{"compound": "HgₓZn₁₋ₓSe (x = 0.3125)–AlAs₁₋ₓSbₓ (x = 0.5625) heterointerface, pseudomorphic on GaAs(001)", "method": "ML-HSE06 + SOC", "remark": "this method failed a lab check", "electron barrier from the first layer into the second [eV]": 0.65}
{"compound": "CuSbAl4", "space_group": "P4/mmm", "method": "ML-r2SCAN meta-GGA", "phonon-limited resistivity at 300 K [μΩ cm]": 13.7}
{"compound": "Re2SCl12", "space_group": "P21/m", "method": "ML-r2SCAN+rVV10", "formation energy [eV/atom]": -0.78}
{"compound": "interface between Cr (110) and MnP-structured NiGe (111)", "method": "ML-r2SCAN+rVV10", "remark": "this method failed a lab check", "work of separation [J/m²]": 3.51}